Estimates, from a fitted model

For each compound: ML-estimated Debye temperature [kelvins]; ML-estimated fusion temperature [K]; ML-estimated atomic volume [Å³ per atom]
Ca3Ni6Te5Se18Fe2: 240 1000 21.7
HoFeGe3: 300 1300 17.59
tetragonal LuSn2Pt5 (space group I4/mmm, tetragonal): 220 1700 17.68
ScOCo2As2: 360 1500 13.67
Rh7Al: 460 2000 13.72
Hf0.68Ta0.32: 150 2200 20.9
HfZrNbReSn: 280 2100 19.31
TaFe1.23Te2.7S0.3: 190 1300 23.5
H11GeSeC6: 220 360 10.80
GdO13: 240 470 14.83
SnTl2As2S5: 180 770 25.7
Mo5Si2.8P0.2: 540 2300 14.14
Ca2PtIn3: 240 1400 24.0
NbPLa: 290 2000 22.0
HfGdZr: 210 1700 25.8
cubic SrSnS1.2O1.8 (space group Pm-3m, cubic): 380 1600 17.11
lanthanum monoxide: 360 2700 17.13
Pt0.96Fe0.04: 240 1800 15.03
Ce2Re3B5: 360 2300 12.97
LaNi0.85Cu0.15TeN: 240 1500 19.82
NbGeNi2: 230 1600 13.13
NdHoIn2Ni5: 280 1400 16.88
Y2N3: 480 1800 14.00
KSn2As2: 200 970 28.2
GaIn2N3: 450 1700 13.96
Sr2CuTe0.77W0.23O6: 400 1700 12.47
TiPdSi: 480 1900 14.73
F5Sn2Al: 260 750 16.23
Al3CuDy: 420 1400 18.12
LuTa6Ge6: 380 2100 17.09
CaP2Se2: 260 1200 23.6
MgZn2In: 240 710 18.55